Surrogate-model predictions

crystal & symmetry & case & method & remark & result \\
\hline
rhombohedral perovskite lanthanum aluminum oxide & - & complex of a substitutional S impurity at the O site and a vacancy on the Al sublattice & ML-predicted HSE06 hybrid DFT & shallow levels aren't counted & ε(2+/1+) − E$_{v}$ 1.76 eV \\
monoclinic zirconium oxide & P2$_{1}$/c & complex of a substitutional F impurity at the O site and a Cl interstitial & ML-estimated HSE06 hybrid DFT & - & binding energy E$_{b}$ (neutral defects, positive = bound) 2.06 eV \\
germanium oxide & P4$_{2}$/mnm & interstitial B diffusion, rutile, q = +1 & estimated r2SCAN meta-GGA & - & migration barrier 1.46 eV \\
yttrium(III) oxide & Ia$\bar{3}$ & interstitial B diffusion, bixbyite, q = +1 & surrogate r2SCAN meta-GGA & - & migration barrier 1.58 eV \\
cubic Sc2O3 & Ia-3 & Cl on O's site next to interstitial N & surrogate HSE06 hybrid DFT & - & binding energy E$_{b}$ ((Cl$_{\mathrm{O}}$–N$_{\mathrm{i}}$)$^{•••}$ from Cl$_{\mathrm{O}}^{•}$ + N$_{\mathrm{i}}^{••}$, positive = bound) -0.38 eV \\
2H-molybdenum(IV) sulfide & - & complex of a substitutional C impurity at the Mo site and a substitutional Ge impurity at the Mo site & surrogate HSE06 hybrid DFT & - & binding energy E$_{b}$ (Fermi energy at the valence band edge, positive = bound) 0.38 eV \\
beta-trisilicon tetranitride & - & complex of antisite Si on the N sublattice and a substitutional Sn impurity at the Si site & ML-estimated HSE06 hybrid DFT & - & binding energy E$_{b}$ ((Si$_{\mathrm{N}}$–Sn$_{\mathrm{Si}}$)$^{•}$ from Si$_{\mathrm{N}}^{•}$ + Sn$_{\mathrm{Si}}^{×}$, positive = bound) 0.69 eV \\
elemental silicon & - & complex of Pd on a lattice site and a Cl interstitial & ML-predicted HSE06 hybrid DFT & - & binding energy E$_{b}$ ((Pd$_{\mathrm{Si}}$–Cl$_{\mathrm{i}}$)$^{•}$ from Pd$_{\mathrm{Si}}^{×}$ + Cl$_{\mathrm{i}}^{•}$, positive = bound) 0.98 eV \\
disilicon dinitride oxide & Cmc2$_{1}$ & V$_{\mathrm{N}}$-mediated C$_{\mathrm{N}}$ diffusion, orthorhombic, q = +2 & ML-predicted r2SCAN meta-GGA & - & migration barrier 3.91 eV \\
cadmium(II) telluride & - & complex of a substitutional F impurity at the Te site and a vacancy on the Te sublattice & ML-estimated HSE06 hybrid DFT & - & binding energy E$_{b}$ (neutral defects, positive = bound) 0.51 eV \\
m-hafnium dioxide & - & complex of a substitutional I impurity at the O site and a substitutional Lu impurity at the Hf site & ML-predicted HSE06 hybrid DFT & shallow levels aren't counted & ε(2+/0) − E$_{v}$ 1.4 eV \\
wurtzite AlN & P63mc & Y on Al's site next to interstitial O & ML-HSE06 hybrid DFT & shallow levels aren't counted & E$_{c}$ − ε(1+/0) 5.13 eV \\